- C11H12O7S (P21/m): ML-r2SCAN+rVV10 hole mass 8.0 m_e
- monoclinic Al₄As₄CaHfTi (Pm, No. 6): ML-r2SCAN plasma frequency 2.56 eV
- KNbO3/KTa0.75Nb0.25O3 on Ca0.5Pb0.5Zr0.5Ge0.5O3(001): an ML model of a dielectric-dependent hybrid+SOC (remark: this method failed a lab check) hole barrier from the first layer into the second 0.16 eV
- triclinic Fe₄Ge₇U₃Y₃Zn₃₃ (P1, No. 1): ML-r2SCAN predicted band gap 0.00 eV